| Crystal | Space group | Case | Theory | Remark | Result |
|---|---|---|---|---|---|
| tetragonal La₂BiO₂(103) on top of cubic Xe(100) | - | - | ML-r2SCAN+rVV10 with HSE06 band edges | this method failed a lab check | n-type SBH 1.8 eV |
| SiPGaOx glass (Si:P:Ga = 82:11:7) | - | - | ML-DFT-r2SCAN | a learned potential made the glass | static dielectric constant 4.1 |
| junction between AlAs₁₋ₓSbₓ (x = 0.375) and In₀.₇₅Ga₀.₂₅P₀.₇₅Sb₀.₂₅, pseudomorphic on In₀.₃₇₅Ga₀.₆₂₅As(110) | - | - | ML-HSE06+SOC | this method failed a lab check | ΔE_c (In₀.₇₅Ga₀.₂₅P₀.₇₅Sb₀.₂₅ relative to AlAs₀.₆₂₅Sb₀.₃₇₅) -0.4 eV |
| NiTe₂ contact to MoS₂ monolayer | - | - | ML-r2SCAN+rVV10 | - | unrelaxed separation energy per unit area 0.3 J/m^2 |
| Cs2CaS2 | Ibam | - | ML-DFT-r2SCAN | - | average electron effective mass 0.4 m_e |
| rhombohedral InF₃(101̄4) covered by orthorhombic SrV₂O₆(101) | - | - | ML-r2SCAN+rVV10 | this method failed a lab check | separation work 1.2 J/m^2 |
| V-terminated V₃Si(001) (A15 structure)/Ru(0001) interface | - | - | ML-r2SCAN+rVV10 | this method failed a lab check | ideal work of separation (W_sep) 5.1 J/m^2 |
| Zr-Si-Hf-Zn-O-N glass (cation ratio Zr:Si:Hf:Zn = 33:33:23:11, N/(N+O) = 0.32) | - | - | ML-r2SCAN+rVV10 | a learned potential made the glass | mass density 5.7 g cm⁻³ |
| junction between AlSb and InₓAl₁₋ₓSb (x = 0.0625), pseudomorphic on InAs(110) | - | - | ML-HSE06+SOC | this method failed a lab check | ΔE_c (In₀.₀₆₂₅Al₀.₉₃₇₅Sb relative to AlSb) 0.0 eV |
| Cs₂RbMg₃F₉ | R3̄m, #166 | - | ML-r2SCAN+rVV10 | - | average electron effective mass 0.5 m_e |
| Pb14CdZnO16 | P4/mmm | neutral Cd vacancy, Cd-rich | ML-DFT-r2SCAN | - | energy of formation 3.6 eV |
| MoAlSi(010) surface | Fdd2, #43 | - | an ML model of the study of adsorption in HSE06+D4 (starting from r2SCAN+rVV10's structures) | - | ΔE_ads of H (HSE06-D4) -0.5 eV |
| TeGe(110) surface | F4̄3m, #216 | - | ML-RPBE | - | DFT-RPBE adsorption energy E_ads of N 1.7 eV |
| Ga₂Ti₂O₇ | I4/m, #87 | - | ML-DFT-r2SCAN | - | static dielectric constant 36 |
| CrTe₂ | P4₂/mnm, #136 | - | ML-r2SCAN, quasi-harmonic to first order | - | α_V/3 at 300 K (r2SCAN) 12 10⁻⁶/K |
| NbB₂ contact on AlP(110) | - | - | ML-DFT-r2SCAN | - | specific interfacial energy 1.3 J/m^2 |
| BeGa₂Te₄(110) surface | I4̄, #82 | - | an ML model of the study of adsorption in HSE06+D4 (starting from r2SCAN's structures) | - | ΔE_ads of H (HSE06-D4) 0.5 eV |
| Ba₂GeO₄ | I4/mmm, #139 | neutral vacancy on the oxygen sublattice (V_O), O-rich | ML-DFT-r2SCAN | - | energy of formation 4.7 eV |
| Ba8Y3P6Pd18 | Pmmm | (011) surface | ML-DFT-r2SCAN | - | WF 2.8 eV |
| Cs2SiAg2GeTe6 | Cmcm | - | ML-r2SCAN+rVV10 | - | average electron effective mass 0.5 m_e |
| Tm₃WO₆Cl₃ | P6₃/m, #176 | - | ML-PBE0 | - | E_f -3.0 eV per atom |
| Na contact on AlAs(110) | - | - | ML-DFT-r2SCAN | - | specific interfacial energy -0.4 J/m^2 |
| amorphous Y87In13 oxynitride with 28% N | - | - | ML-DFT-r2SCAN | a learned potential made the glass | static dielectric constant 20 |
| K₃WN₃ | P6₃/m, #176 | - | ML-r2SCAN+rVV10 | - | estimated E_g 2.2 eV |